Surrogate-model predictions

estimated r2SCAN+rVV10 gives rhombohedral LiPb (11-20) on top of rhombohedral B (01-12) (remark: this method failed a lab check: work of separation) an interfacial work of separation of 2.04 J/m2.
estimated r2SCAN+rVV10 gives cubic YZn (100) on top of cubic FeNi3 (110) an interfacial work of separation of 3.87 J/m2.
estimated r2SCAN+rVV10 gives hexagonal Tb (0001) on top of hexagonal Hf5Ge3 (10-11) an interfacial work of separation of 3.01 J/m2.
estimated r2SCAN+rVV10 gives cubic Sr3SnO (110) on top of tetragonal PdS (101) (remark: this method failed a lab check: work of separation) an interfacial work of separation of 2.08 J/m2.